Surrogate-model predictions

With ML-predicted HSE, we obtain for the complex formed by a Hf-for-In substitution and a Cr interstitial in cubic InP in F-43m (remark: shallow levels aren't counted) a charge-state transition level (+2/+3) under the CBM of 1.29 eV.

With estimated HSE, we obtain for the complex formed by P at a substitutional site and a Mn interstitial in diamond cubic Si in Fd-3m a pairing energy for P_Si⁺¹ + Mn_i⁺¹ → (P_Si-Mn_i)⁺² (energy released on pairing) of -0.32 eV.

With ML-predicted HSE, we obtain for As on O's site next to a vacancy of O in alpha-Al2O3 in R-3c a pairing energy for As_O⁻¹ + V_O⁰ → (As_O-V_O)⁻¹ (energy released on pairing) of 0.94 eV.

Calculations on the complex formed by a Mg-for-Ti substitution and a Mn interstitial in rutile TiO2 with ML-estimated HSE yield a pairing energy for Mg_Ti⁻² + Mn_i⁰ → (Mg_Ti-Mn_i)⁻² (energy released on pairing) of 0.23 eV.

Calculations on C on O's site next to interstitial Cr in rutile SnO2 in P42/mnm with ML-predicted HSE (remark: shallow levels aren't counted) yield a charge-state transition level (+4/+5) referenced to the VBM of 0.86 eV.

With estimated HSE, we obtain for the complex formed by In at a substitutional site and a Cr interstitial in diamond-cubic Ge (remark: shallow levels aren't counted) a charge-state transition level (0/+1) referenced to the VBM of 0.41 eV.

With surrogate HSE, we obtain for N on S's site next to Na on Mo's site in 2H-MoS2 in P63/mmc a pairing energy for N_S⁰ + Na_Mo⁻¹ + h⁺ → (N_S-Na_Mo)⁰ (energy released on pairing) of 1.05 eV.

Calculations on Ag on Hf's site next to Sr on Hf's site in monoclinic HfO2 in P21/c with surrogate HSE yield a pairing energy for Ag_Hf⁻³ + Sr_Hf⁻² → (Ag_Hf-Sr_Hf)⁻⁵ (energy released on pairing) of -0.94 eV.

Calculations on B on Cd's site next to P on Cd's site in zinc-blende CdTe in F-43m with estimated HSE yield a pairing energy for B_Cd⁺¹ + P_Cd⁺¹ → (B_Cd-P_Cd)⁺² (energy released on pairing) of -0.01 eV.

Calculations on the complex formed by an I-for-O substitution and a Lu-for-Si substitution in alpha-quartz SiO2 in P3_221 with surrogate HSE (remark: shallow levels aren't counted) yield a charge-state transition level (-1/0) referenced to the VBM of 7.01 eV.

Calculations on vanadium migration by the interstitial mechanism in CaF2 in Fm-3m (fluorite-type, charge +3) with ML-HSE yield a migration barrier of 2.25 eV.

With ML-HSE, we obtain for interstitial N (N_i) diffusion in Y3Al5O12 in Ia-3d (garnet, q=+1) a migration barrier of 1.53 eV.